| Crystal | Space group | System | Method | Remark | Result |
|---|---|---|---|---|---|
| Pt2Si/AlGaN2(0001) | - | - | ML-r2SCAN with HSE06 band edges | this method failed a lab check | electron barrier 1.88 eV |
| GaP(110) on a Bi2Al4O9(010) substrate | - | - | ML-r2SCAN+rVV10 | this method failed a lab check | work of separation 0.54 J/m² |
| magnesium lead oxide (MgPb2O6) | I-4, No. 82 | - | ML-r2SCAN+U | - | mean electron mass 0.34 m_e |
| garnet-type Li3O12Pr3W2 | - | - | ML-HSE06 | 4f levels left out | predicted band gap 4.74 eV |
| francium gadolinium telluride (FrGdTe2) | R-3m, No. 166 | - | ML-r2SCAN and r2SCAN+rVV10 | - | electronic permittivity 6.13 |
| GdMn12 intermetallic | Imm2, No. 44 | - | ML-r2SCAN | - | energy of formation 0.01 eV/atom |
| CoPt(001)/PtO2(110) Schottky contact | - | - | ML-r2SCAN+rVV10 with HSE06 band edges | this method failed a lab check | electron barrier 0.95 eV |
| BiH26C21IO7 | P-1 | - | ML-HSE06 | - | electronic permittivity 2.94 |
| PdGa5/GaN(10-10) | - | - | ML-r2SCAN | - | interface energy 0.97 J/m² |
| sodium strontium ruthenium oxide (NaSr2RuO6) | P2_1/c, No. 14 | - | ML-HSE06 | - | predicted band gap 1.00 eV |
| TmIn3(100) on a Cu2HgSiTe4(103) substrate | - | - | ML-r2SCAN+rVV10 | this method failed a lab check | work of separation 1.33 J/m² |
| Ga2NiO6 | P42/mnm | neutral O vacancy, O-rich | ML-r2SCAN | - | defect formation energy 0.64 eV |
| ScGa3N4 | Cm | - | ML-r2SCAN+rVV10 | - | shear modulus 79 GPa |
| 1L-ZrS2 in contact with TiSe2 | - | - | ML-r2SCAN+rVV10 with HSE06 band edges | this method failed a lab check | electron barrier 0.48 eV |
| CaYGa intermetallic | Pnma, No. 62 | (001) surface plane | an ML model of the study of adsorption in HSE06+D4 (starting from r2SCAN's structures) | - | adsorption energy of O by HSE06+D4 -2.85 eV |
| As7O4P | P-1, No. 2 | - | ML-r2SCAN | - | bulk modulus 10.7 GPa |